We used a machine-learned model to estimate what the named method would give for every value below; these are not calculations or measurements. Some random noise has been added.

For reference, the ML-predicted HSE06 binding energy (energy released when two neutral defects form a neutral pair) for Li substituting for Zn next to an extra Co atom between lattice sites in ZnO (P63mc) is about 3.8 eV.
The ML-predicted r2SCAN+rVV10 result for the interfacial work of separation of Co(0001) bonded to In2O3(11-20) (corundum structure) with 0.61 ML of N in between (remark: this method failed a lab check: a work of adhesion's change between two substrates) is 0.4 J/m².
Within the ML-predicted HSE06 approximation, the binding energy (neutral pair relative to its separate neutral parts, positive if bound) for the 1NN complex of the Co-on-Ge substitution with an interstitial Hf atom in SiGe, ordered as zinc blende (the real alloy is random) takes the value about 2.8 eV.
ML-predicted r2SCAN predicts the interfacial segregation energy for the Rh2Si/Si(110) interface with S occupying one Si site (remark: an idealized interface) to be -2.0 eV.
For a system consisting of Ag(111) deposited over 3.5 H atoms per square nanometre on TiO2(110) (rutile structure) (remark: this method failed a lab check: a work of adhesion's change between two substrates), the ML-predicted r2SCAN+rVV10 relaxed interfacial work of separation is about 0.63 J/m2.
What does ML-predicted r2SCAN give for the segregation energy (final minus initial energy as the dopant leaves the semiconductor interior for the best interface site) of a single Co interstitial at the interface of Si(001) with an overlayer of amorphous Al0.6Ti0.4O1.7 (remark: an idealized interface; a learned potential made the glass)? about 0.13 eV.
Using ML-predicted HSE06, we find that the binding energy (separated minus paired, all defects neutral) for a pair of adjacent defects in BN (P63/mmc) comprising Sn occupying one B site and the Cl interstitial is about 3.48 eV.
Note on the Os(0001)/CaF2(111) (fluorite structure) junction incorporating a sheet density of 7.9e14 H atoms per cm² (remark: not checked against measurements): interfacial work of separation (both surfaces relaxed, impurity retained by the one that binds it more strongly) with ML-predicted r2SCAN is 0.1 J/m2.
Note on the interface between Au(001) and HfO2(-111) (baddeleyite structure) containing C at 6.9 atoms per nm² (remark: this method failed a lab check: a work of adhesion's change between two substrates): work of separation with ML-predicted r2SCAN+rVV10 is 0.6 J/m².
Our ML-predicted HSE06 estimate of the defect binding energy (pair and separate parts all uncharged, positive means bound) for a complex of an interstitial Ta atom and the As-on-N substitution at nearest-neighbour separation in cubic BN is about 0.81 eV.
For an extra Al atom between lattice sites sitting between the HfGe2 film and the Si(110) surface (remark: an idealized interface), the segregation energy per dopant atom expected from ML-predicted r2SCAN is -2.4 eV.
